We used a machine-learned model to estimate what the named method would give for every value below; these are not calculations or measurements. Some random noise has been added.

In surrogate HSE, the pairing energy (positive = bound) for neutral defects associated with the Mn_Si–Ta_i complex in diamond cubic silicon is 2.83 eV.
In the surrogate HSE description of the complex formed when an interstitial C atom joins a vacancy whose nearest neighbours include three As in diamond-cubic Ge (Fd-3m), the capture energy (drop in energy on adding one neutral interstitial to the neutral cluster) is about 1.8 eV.
Surrogate HSE puts the E_bind (neutral pair from neutral constituents, positive = bound) for the N(Ge)-Y(Ge) associate in diamond-cubic Ge at 3.05 eV.
We consider a vanadium interstitial complexed with substitutional Mg in diamond-cubic Ge, for which the surrogate HSE binding energy (positive if they attract) (between neutral defects) is 1.7 eV.
Surrogate HSE binding energy for neutral defects (energy cost of separating the pair) for a substitutional sodium dopant paired with the cobalt interstitial in α-Ge: 2.0 eV.
Using surrogate HSE, we find that the overall cluster binding energy (all species neutral, positive when more stable than the fully separated parts) for a vacancy decorated with one Sn and three Mg on adjacent substitutional sites in silicon is 5.9 eV.
The predicted total neutral-cluster binding energy for a dopant-vacancy complex of composition Al2InV in Si-I, using surrogate HSE, is about 4.1 eV.
